Surrogate-model predictions

* monoclinic HfO2 in P21/c, nearest-neighbour configuration of one P atom in place of a host O atom and the Sr-on-Hf substitution: ML-HSE06 binding energy (Fermi level at the host's own trapped hole's level) 0.7 eV